Compound, Space group, System, Theory, Remark, Result
GaPO4 (0001) grown on NaMgAs (001), -, -, ML-r²SCAN+rVV10 with HSE06 band edges, -, valence offset (film less substrate) -3.76 eV
"film of Pt3Pb on a-HfSiO4, interfacial oxygen 4.5 nm⁻²", -, -, ML-r²SCAN, a learned potential made the glass, unrelaxed work of separation 1.34 J/m²
LaPdAgSn2, P4/nmm, -, ML-r²SCAN, -, formation energy -0.69 eV/atom
KCl·2H2O, P21/c, "(010) slab, from the bulk band edges", ML-HSE06, -, ionization potential 7.45 eV